Surrogate-model predictions

| Formula | Method | Remark | Ideal work of separation (W_sep) [J/m^2] |
|---|---|---|---|
| Ta (110)/Li2O (110) | surrogate r2SCAN+rVV10 | this method failed a lab check: a work of adhesion's change between two substrates | 2.05 |